A fitted model's guesses for known or invented materials.

LaRuB (P-6m2)
functional: ML-DFT-r2SCAN
width of the photon-energy range with hyperbolic dispersion: 0.00 eV

La3Zr2Rh (C2/c)
functional: ML-DFT-r2SCAN
width of the photon-energy range with hyperbolic dispersion: 0.00 eV